Approximate values from a learned model for materials that may not exist:

Migration of the sulfur interstitial in Li$_3$TaS$_4$ (I$\bar{4}$3m) (path: the easiest) was studied in ML-r2SCAN+rVV10 on a learned potential's paths, where its E$_m$ equals 0.4 eV.

Within ML-r2SCAN on a learned potential's paths, oxygen diffusion via vacancies in AlTaO$_4$ (Pbcn) (ion charge: -2, path: the easiest) is found to have an E$_m$ of 1.4 eV.

Si migration by the vacancy mechanism in Hf3SiO8 (P-43m) (charge: 2, path: the easiest) was studied in ML-HSE06 on a learned potential's paths, where its E$_m$ equals 3.3 eV.

Silicon diffusion via vacancies in Sr$_5$In$_5$Si (P$\bar{6}$m2) (path: the easiest) was studied in ML-r2SCAN on a learned potential's paths, where its E$_m$ equals 1.9 eV.